Learned estimates of DFT results for real and hypothetical materials (not first-principles results):

With ML-r2SCAN, we obtain for Zr₉Sc₁₁Zn₁₄Ir (Fmm2) a volume of 19.0 Å³/atom.
Calculations on Tm2SiTe (I41/amd) with ML-r2SCAN+rVV10 yield a volume of 26.2 Å³/atom.
Calculations on Ba3O7Au2 (R-3m) with ML-r2SCAN yield a volume of 16.8 Å³/atom.
With ML-r2SCAN, we obtain for Sc₆Au₂OC (Fm-3m) a volume of 17.3 Å³/atom.
With ML-r2SCAN, we obtain for CeTh₂N₄ (P2₁) a volume of 16.5 Å³/atom.
With ML-r2SCAN, we obtain for AlFe₂Ni₂Ge₂Au (R3m) a volume of 13.4 Å³/atom.
With ML-r2SCAN+rVV10, we obtain for Ra₂Li₂UTeRh₂Se₈ (P1) a volume of 25.5 Å³/atom.
Calculations on CaRuO₄ (I4₁md) with ML-r2SCAN yield a volume of 13.0 Å³/atom.